Rough figures, taken from calculations and perturbed at random.

If approximate r2SCAN is used for a complex of a Si dopant on an As site and a Si dopant on an As site in cubic boron arsenide, the resulting energy of the lowest-lying structure found with net charge -2 and pair distance 4.78 Å, referenced to the closest pair is about 0.0 eV.
Estimated valence band offset of WSSe with respect to GaS for 1L-gallium(II) sulfide/1L-WSSe (remark: this method failed a lab check: barrier for holes) (approximate r2SCAN+rVV10 with HSE06 band edges): about 1.61 eV.
Approximate r2SCAN metastable (-/2-) charge transition level above the VBM for a complex of a La dopant on a Hf site and a C dopant on an O site in ordered Hf0.5Zr0.5O2 (Pc, No. 7, ordered alloy structure): 3.21 eV.
This section concerns interstitial C next to interstitial O in 4H-SiC (P63mc), whose complex binding energy (energy cost of separating the pair) for C_{i}[+] + O_{i}[0] ⇌ (C_{i}-O_{i})[+] in approximate r2SCAN is 3.0 eV.
For V_{Ca}-mediated Ti_{Ca} diffusion in fluorite-type calcium fluoride (Fm-3m, No. 225, neutral), we find the approximate r2SCAN Em (3D) to be 1.59 eV.
Approximate HSE06 predicts the (0/-) charge transition level below the CBM for a complex of a Ga dopant on an Al site and a C dopant on a N site in wurtzite aluminum nitride to be 4.30 eV.
Note on a complex of a vanadium dopant on a Si site and an Al dopant on a Si site in 4H-silicon carbide: complex binding energy (energy cost of separating the pair) for neutral defects with approximate HSE06 is about 1.7 eV.
At the approximate r2SCAN level, the impurity segregation energy (interface minus bulk Si0.75Ge0.25) for substitutional Tl on Ge or Si sites at the Si0.75Ge0.25/Si(001) interface (1.69×10¹⁴ cm⁻²) (remark: the alloy is an ordered stand-in) is about 0.0 eV.
For reference, the approximate r2SCAN E_seg at the most stable site for ruthenium in gold at 750 K is -0.19 eV.
With exchange and correlation described by approximate r2SCAN, the free energy of solute segregation to grain boundaries for nickel in molybdenum at 550 K is -1.52 eV.
